Tb₃Y₁₀Ga₉Ru₆ intermetallic (R3̄m) / ML-r2SCAN meta-GGA / resistivity–mean free path product along the best axis: 28.1 ×10⁻¹⁶ Ω m²
Ba3Ga2PtGe (Imm2) / ML-r2SCAN meta-GGA / resistivity–mean free path product along the best axis: 20.1 ×10⁻¹⁶ Ω m²
CuFe3Cr8S16 (R3m) / ML-r2SCAN meta-GGA / resistivity–mean free path product along the best axis: 103 ×10⁻¹⁶ Ω m²
MoPd₂Au₆ intermetallic (C2/m) / ML-r2SCAN meta-GGA / resistivity–mean free path product along the best axis: 15.3 ×10⁻¹⁶ Ω m²
Y₃Ru₂Si₄ (yttrium ruthenium silicide) (C2/m) / ML-r2SCAN meta-GGA / resistivity–mean free path product along the best axis: 17.9 ×10⁻¹⁶ Ω m²
Mg₆Pd₅ intermetallic (Immm) / ML-r2SCAN meta-GGA / resistivity–mean free path product along the best axis: 11.4 ×10⁻¹⁶ Ω m²
Nb₂Fe₃Al intermetallic (Pbcm) / ML-r2SCAN meta-GGA / resistivity–mean free path product along the best axis: 18.9 ×10⁻¹⁶ Ω m²
Mg₃Zn₃Tl intermetallic (C2/m) / ML-r2SCAN meta-GGA / resistivity–mean free path product along the best axis: 11.0 ×10⁻¹⁶ Ω m²
La₃SbSe₂ (C2/m) / ML-r2SCAN meta-GGA / resistivity–mean free path product along the best axis: 20.1 ×10⁻¹⁶ Ω m²
Y2CoOs3Si4 (P42/nnm) / ML-r2SCAN meta-GGA / resistivity–mean free path product along the best axis: 12.1 ×10⁻¹⁶ Ω m²
ZrCdAs (P63/mmc) / ML-r2SCAN meta-GGA / resistivity–mean free path product along the best axis: 15.9 ×10⁻¹⁶ Ω m²
CrFe3Zn2 (P4/mmm) / ML-r2SCAN meta-GGA / resistivity–mean free path product along the best axis: 12.3 ×10⁻¹⁶ Ω m²